Machine-learning estimates, not calculations

| Crystal | Functional | Remark | Work of separation [J/m²] |
|---|---|---|---|
| Ir (001) on MgCO3 (10−14) (calcite type) | ML-r²SCAN+rVV10 | this method failed a lab check: a work of adhesion's change between two substrates | 0.65 |
| film of hexagonal Sr (10-11) on tetragonal Mo2N (100) | ML-r²SCAN+rVV10 | - | 1.75 |
| film of B2 HoHg (110) on tetragonal Ni3P (110) | ML-r²SCAN+rVV10 | - | 2.69 |
| film of tetragonal FePt (001) on cubic CoSi (110) | ML-r²SCAN+rVV10 | - | 4.03 |